trigonal Ag₂F(101̄0) contact to cubic Gd₂Ti₂O₇(110) / ML-r²SCAN+rVV10 with HSE06 band edges (remark: this method failed a lab check; 4f levels left out) / n-type SBH: 1.7 eV
hexagonal Zr(101̄1) contact to tetragonal CaCrO₄(100) / ML-r²SCAN+rVV10 with HSE06 band edges (remark: this method failed a lab check) / n-type SBH: 0.1 eV
cubic ScAl₃(100) contact to tetragonal KAlF₄(001) / ML-r²SCAN+rVV10 with HSE06 band edges (remark: this method failed a lab check) / n-type SBH: 5.0 eV
P4132 Nb3Al2C(110) on Fm-3m Cs2SnCl6(100) / ML-r²SCAN+rVV10 with HSE06 band edges (remark: this method failed a lab check) / n-type SBH: 0.6 eV
Fm-3m TiN(100) on Cmc21 K2S3(010), fit 2 / ML-r²SCAN+rVV10 with HSE06 band edges (remark: this method failed a lab check) / n-type SBH: 0.4 eV
Fm-3m Ni(100) on Fdd2 Ba3P4(010) / ML-r²SCAN+rVV10 with HSE06 band edges (remark: this method failed a lab check) / n-type SBH: 0.5 eV
Fm-3m Al(100) on Fd-3m ZnGa2O4(100) / ML-r²SCAN+rVV10 with HSE06 band edges (remark: this method failed a lab check) / n-type SBH: 0.2 eV
W(110) (Im3̄m) contact to cubic Cu₂O(110) / ML-r²SCAN+rVV10 with HSE06 band edges (remark: this method failed a lab check) / n-type SBH: 0.9 eV
cubic Pt(110) contact to monoclinic Ba₃As₁₄(011) / ML-r²SCAN+rVV10 with HSE06 band edges (remark: this method failed a lab check) / n-type SBH: 1.0 eV
tetragonal In(101) contact to rhombohedral MnTiO₃(0001) / ML-r²SCAN+rVV10 with HSE06 band edges (remark: this method failed a lab check) / n-type SBH: 1.2 eV
tetragonal Pa(101) contact to cubic SnF₃(100) / ML-r²SCAN+rVV10 with HSE06 band edges (remark: this method failed a lab check) / n-type SBH: 0.8 eV
P6/mmm ScB2(0001) on I41/a CaMoO4(101) / ML-r²SCAN+rVV10 with HSE06 band edges (remark: this method failed a lab check) / n-type SBH: 0.2 eV
Pnma Co2Si(101) on P-1 In4Sn3O12(01-1) / ML-r²SCAN+rVV10 with HSE06 band edges (remark: this method failed a lab check) / n-type SBH: -0.5 eV
cubic NbN(100) contact to tetragonal La₂Pd₂O₅(110) / ML-r²SCAN+rVV10 with HSE06 band edges (remark: this method failed a lab check) / n-type SBH: 0.7 eV
Fm-3m Au(111) on Fm-3m PbSe(100) / ML-r²SCAN+rVV10 with HSE06 band edges (remark: this method failed a lab check) / n-type SBH: 0.0 eV
P63/mmc Nb2GaC(10-10) on Amm2 BaTiO3(100) / ML-r²SCAN+rVV10 with HSE06 band edges (remark: this method failed a lab check) / n-type SBH: 0.2 eV
Fm-3m Ir(111) on F-43m InP(111)A, fit 2 / ML-r²SCAN+rVV10 with HSE06 band edges (remark: this method failed a lab check) / n-type SBH: 0.6 eV
tetragonal TiAl(101) contact to hexagonal CdS(101̄0) / ML-r²SCAN+rVV10 with HSE06 band edges (remark: this method failed a lab check) / n-type SBH: 0.1 eV
orthorhombic ScGe₂(010) contact to cubic BaSe(100) / ML-r²SCAN+rVV10 with HSE06 band edges (remark: this method failed a lab check) / n-type SBH: 0.7 eV
cubic RuAl(100) contact to cubic RuSi(110) / ML-r²SCAN+rVV10 with HSE06 band edges (remark: this method failed a lab check) / n-type SBH: 0.5 eV
P6/mmm HfB2(11-20) on I-42d CuBSe2(110) / ML-r²SCAN+rVV10 with HSE06 band edges (remark: this method failed a lab check) / n-type SBH: 1.5 eV
cubic Al(111) contact to trigonal SiO₂(101̄1), coincidence cell 2 / ML-r²SCAN+rVV10 with HSE06 band edges (remark: this method failed a lab check) / n-type SBH: 3.0 eV
tetragonal RuO₂(100) contact to cubic GaAs(110) / ML-r²SCAN+rVV10 with HSE06 band edges (remark: this method failed a lab check) / n-type SBH: 1.0 eV
hexagonal MoC(112̄0) contact to orthorhombic SrGa₂Te₄(010) / ML-r²SCAN+rVV10 with HSE06 band edges (remark: this method failed a lab check) / n-type SBH: -0.2 eV